| formula | space group | method | result |
|---|---|---|---|
| triclinic V₂Ca₂O₇ | P1̄ | ML-r²SCAN | hole effective mass m_h* 8.9 m₀ |
| BiCu2GaSe4 | I-42m | ML-r2SCAN+rVV10 | hole effective mass m_h* 0.91 m₀ |
| monoclinic SnPb₃O₈ | Pc | an ML model of a calculation of effective masses (r2SCAN on HSE06's structure, without spin-orbit coupling) | average hole effective mass 4.0 m₀ |
| triclinic In₃ZnLiSr₃F₁₈ | P1̄ | ML-r²SCAN | hole effective mass m_h* 16.5 m₀ |
| rhombohedral NdGa₃B₄O₁₂ | R3 | ML-r2SCAN+rVV10 | hole effective mass m_h* 5.9 m₀ |
| monoclinic NaK₂BP₂ | C2/m | ML-HSE06 with spin-orbit coupling where it matters, averaged at 300 K, over all directions | average hole effective mass (HSE06) 1.58 m₀ |
| tetragonal TaFr₂SCl₅ | I4mm | ML-r2SCAN+rVV10 | hole effective mass m_h* 2.74 m₀ |
| rhombohedral Ti₂MnMgO₆ | R3 | ML-r²SCAN | hole effective mass m_h* 13.0 m₀ |
| orthorhombic KSbO₅H₄ | Ama2 | ML-r²SCAN | hole effective mass m_h* 9.6 m₀ |
| monoclinic KF·4H₂O | P2₁/c | ML-r2SCAN+rVV10 | hole effective mass m_h* 23.0 m₀ |
| triclinic RbCa₂F₆ | P1̄ | ML-r²SCAN | hole effective mass m_h* 10.7 m₀ |
| orthorhombic CoLi₅Cl₈ | Cmmm | ML-r2SCAN+U+rVV10 | hole effective mass m_h* 3.6 m₀ |